# ML estimates for known or invented materials

the interface of β-In0.5Al1.5O3 with β-Ga1.25Al0.75O3, pseudomorphic on β-Al0.75In0.5Ga0.75O3(−201) was studied in an ML model of a dielectric-dependent hybrid + spin-orbit coupling (remark: this method failed a lab check), where its electron barrier from the first layer into the second equals -0.51 eV.